Surrogate-model predictions

ML-hybrid DFT (HSE06) gives the Sb-F pair (Sb_C–F_i) in cubic diamond (carbon) an E_b (Sb_C^+ + F_i^- -> (Sb_C–F_i)^0, energy released on pairing) of 1.12 eV.
ML-hybrid DFT (HSE06) gives the Lu-S pair (Lu_W–S_Se) in 2H-tungsten(IV) selenide an E_b (Lu_W^2- + S_Se^0 -> (Lu_W–S_Se)^2-, energy released on pairing) of 0.16 eV.
ML-predicted hybrid DFT (HSE06) predicts that the C-Ni pair (C_N–Ni_i) in zinc-blende boron nitride has an E_b (C_N^0 + Ni_i^+ -> (C_N–Ni_i)^+, energy released on pairing) of 2.53 eV.
ML-hybrid DFT (HSE06) gives the La-vacancy pair (La_Zn–V_Zn) in zinc(II) oxide an E_b (La_Zn^+ + V_Zn^- -> (La_Zn–V_Zn)^0, energy released on pairing) of 1.17 eV.